| Crystal | Symmetry | Theory | Remark | Result |
|---|---|---|---|---|
| Hf1 La1 Rh1 Si11 | No. 1 | ML-r2SCAN | - | interband ε2 (3 eV) 22.0 |
| B2 C12 Cd1 Cl2 F12 | No. 11 | ML-r2SCAN | - | r2SCAN gap without the coupling 3.46 eV |
| Cu1 Hg1 O5 S1 | No. 15 | ML-r2SCAN | - | r2SCAN gap without the coupling 1.45 eV |
| Co1 Ru2 Sc3 Sn3 | No. 189 | ML-r2SCAN | - | magnetisation 0.021 T |
| Ir1 Rh2 Y2 | No. 71 | ML-r2SCAN | - | cohesive energy 6.05 eV/atom |
| Ca2 Hf1 N1 Ru2 Ti1 | No. 12 | ML-r2SCAN | - | wavelength (dip in reflectance) 480 nm |
| Bi3 Cl4 S4 Tb1 | No. 62 | ML-r2SCAN shifted to the HSE06 gap + spin-orbit coupling | - | refractive index at 589 nm (along c) 3.04 |
| La2 Ni4 P3 Sn1 | No. 99 | ML-r2SCAN | probably metallic, and in good metals electrons carry most of the heat | minimum lattice thermal conductivity 0.91 W/(m K) |